an ML model of a learned potential predicts that a-Ga0.24Ge0.37Si0.04S0.35 has a density of 3.95 g/cm^3. ML-r2SCAN+rVV10 gives Pt (111) bonded to Na2O (111) (antifluorite structure) (remark: this method failed a lab check) a W_sep of 0.81 J m⁻².